# Approximate values from a learned model (not simulated directly)

P-31m BaSb2O6(10-11) on P4mm PbTiO3(100) / ML-r2SCAN+rVV10 (remark: this method failed a lab check) / ideal work of separation 1.40 J/m^2
Y2Ir5Ga (Pbam, orthorhombic) / ML-DFT-r2SCAN / predicted energy band gap 0.00 eV
C9H13ClN2O6 (0 0 1) (P21, monoclinic), from the bulk band edges / ML-DFT-HSE06 / IP 7.03 eV
bromine in gold at 700 K / ML-DFT-r2SCAN / free energy of solute segregation to grain boundaries -0.55 eV